Machine-learning estimates for real and hypothetical materials.

Q: What does ML-r2SCAN give for ZrN in P4/mmm, #123?
A: The plasma frequency ωp is 7.77 eV.

Q: What does ML-r²SCAN, from the Fermi surface give for RbPtSb in P3m1, #156?
A: The average plasma frequency ωp is 4.41 eV.

Q: What does ML-r2SCAN give for La6Au2N in P2_1/c, #14?
A: The plasma frequency ωp is 1.68 eV.

Q: What does ML-r2SCAN give for Y6SnSe2S3 in C2/m, #12?
A: The plasma frequency ωp is 3.48 eV.